Estimated by a model fitted to DFT

InSe(0001) (P-6m2) covered by Gd2BiO2(101)
functional: surrogate r²SCAN+rVV10
remark: this method failed a lab check: work of separation
interfacial work of separation: 0.63 J m⁻²

NbTe4(100) covered by TaP(001)
functional: surrogate r²SCAN+rVV10
interfacial work of separation: 2.33 J m⁻²

P63/mmc Ta2GaC(0001) on Pm-3m ScPd3(111)
functional: surrogate r²SCAN+rVV10
interfacial work of separation: 4.39 J m⁻²

CuInTe2(110) covered by WN(0001)
functional: surrogate r²SCAN+rVV10
remark: this method failed a lab check: work of separation
interfacial work of separation: 2.26 J m⁻²

Pnnm PtGe2(101) on Fm-3m PbSe(100)
functional: surrogate r²SCAN+rVV10
remark: this method failed a lab check: work of separation
interfacial work of separation: 1.29 J m⁻²

hexagonal MoTe2(0001) covered by Lu(10-11)
functional: surrogate r²SCAN+rVV10
remark: this method failed a lab check: work of separation
interfacial work of separation: 1.72 J m⁻²

Zn(0001)/Zr-terminated orthorhombic perovskite-structured SrZrO3(010) stack
functional: surrogate r²SCAN+rVV10
remark: this method failed a lab check: a work of adhesion's change between two substrates
interfacial work of separation: 0.81 J m⁻²

PtSn(10-11) covered by Ru2Si(001)
functional: surrogate r²SCAN+rVV10
interfacial work of separation: 3.24 J m⁻²

P4/mbm V3B2(100) on F-43m SiGe(110)
functional: surrogate r²SCAN+rVV10
remark: this method failed a lab check: work of separation
interfacial work of separation: 3.85 J m⁻²

TiGa3(101) covered by MoC(11-20)
functional: surrogate r²SCAN+rVV10
interfacial work of separation: 3.68 J m⁻²

TaO2(100) covered by TaN(10-10) (P-6m2)
functional: surrogate r²SCAN+rVV10
interfacial work of separation: 2.14 J m⁻²

Ta3N5(001) covered by PbSb2O6(10-11)
functional: surrogate r²SCAN+rVV10
interfacial work of separation: 2.27 J m⁻²

NaCl(100) covered by LaSe(100)
functional: surrogate r²SCAN+rVV10
remark: this method failed a lab check: work of separation
interfacial work of separation: 0.34 J m⁻²

TaRu(101) covered by NiMnSb(111)
functional: surrogate r²SCAN+rVV10
interfacial work of separation: 3.62 J m⁻²

La(111)/Ta-terminated TaN(10−12) (tungsten carbide type) stack
functional: surrogate r²SCAN+rVV10
remark: this method has passed no lab check, and failed one on pairs that react
interfacial work of separation: 2.69 J m⁻²

Ta3AlC2(0001) covered by Y5Si3(0001)
functional: surrogate r²SCAN+rVV10
interfacial work of separation: 3.81 J m⁻²